A machine-learned model estimated all of the following values to approximate the stated functional; they are not calculations or measurements. Some random noise has been added.

Result for one Ga atom in place of a host Si atom placed at the Ni<sub>2</sub>In<sub>3</sub>-on-Si(100) interface (remark: an idealized interface), surrogate DFT (r2SCAN) level, segregation energy (final minus initial energy as the dopant leaves the semiconductor interior for the best interface site): -0.74 eV.
The binding energy (positive if they attract) (between neutral defects) for an iron interstitial defect adjacent to a cobalt substitutional in diamond-cubic Ge (Fd-3m, no. 227), according to surrogate hybrid DFT (HSE06), is 1.8 eV.
The value we adopt for the surrogate hybrid DFT (HSE06) E_b (neutral pair from neutral constituents, positive if bound) of Sr on Ge's site next to vanadium on Ge's site in diamond-cubic Ge (Fd-3m) is 2.4 eV.
The surrogate hybrid DFT (HSE06) functional places the attachment energy (one extra neutral interstitial joining a neutral cluster, positive if bound) for diamond-cubic Ge (Fd-3m) containing one Zr atom in an interstitial position attached to the vacancy-dopant cluster PV at 3.2 eV.
Surrogate hybrid DFT (HSE06) puts the association energy (positive = bound) for neutral defects for a defect pair of substitutional H on the Si site and substitutional Pd on the Si site in zinc-blende SiGe (ordered alloy) at 1.1 eV.
Entry for the Zn_i defect at the YSi/Ge(110) interface (remark: an idealized interface): surrogate DFT (r2SCAN) segregation energy per dopant atom = -2.15 eV.
Evaluating the relaxed interfacial work of separation for the Cu(111)/Ti-terminated TiB<sub>2</sub>(0001) (aluminium diboride structure) junction incorporating a sheet density of 1.1e15 N atoms per cm² (remark: this method has passed no lab check, and failed one on pairs that react) with surrogate r²SCAN+rVV10 gives 2.4 J/m2.
At the surrogate DFT (r2SCAN) level, the bulk-to-interface transfer energy (dopant energy at the best interface site minus that in the semiconductor) for the B-on-Ge substitution located at the Ge(111)/Sn boundary (remark: an idealized interface) is 0.1 eV.
The entry for a Cl–B defect pair (Cl(O)–Bᵢ) in zinc oxide (ZnO) records the surrogate hybrid DFT (HSE06) complex binding energy (positive if bound) for neutral pair from neutral constituents as -1.0 eV.
Note that the surrogate DFT (r2SCAN) solute segregation energy (energy with the dopant at its preferred interface site less that with it in the semiconductor) for substitutional Si sitting between the VSi<sub>2</sub> film and the Ge(110) surface (remark: an idealized interface) is -0.1 eV.
